Formula	Space group	System	Theory	Remark	Result
fcc Cu (111) on a rhombohedral CuFeO2 (01-12) substrate	-	-	ML-r2SCAN+rVV10	this method failed a lab check	work of separation 1.58 J/m²
tetragonal Nb3Si2 (100) on an orthorhombic CsPbBr3 (010) substrate	-	-	ML-r2SCAN+rVV10	this method failed a lab check	work of separation 1.57 J/m²
Mg2SiO4	P4122, tetragonal	magnesium vacancy diffusion, ion charge: 2, path: the easiest	ML-r2SCAN on a learned potential's paths	-	migration barrier 0.58 eV
TiZr2SiN4O2	P-1, triclinic	-	ML-r²SCAN	without LO-TO splitting	highest zone-center phonon 906 cm-1
trigonal SrMg2Sb2 (0001)/cubic MgS (100)	-	-	ML-r2SCAN+rVV10 with HSE06 band edges	-	valence offset (film less substrate) 2.13 eV
Sr3MnSi2O8	Pnma	-	ML-r2SCAN+U	-	shear modulus 48.0 GPa
amorphous In83Zr9P8 oxide	-	-	ML-r²SCAN	a learned potential made the glass	static dielectric constant 16.1
monolayer GaTe on Nb2CS2	-	-	ML-r2SCAN+rVV10	-	unrelaxed work of separation 0.27 J/m²